## Ba solute in Rh at 900 K
ML-r2SCAN results
GB segregation free energy: -2.12 eV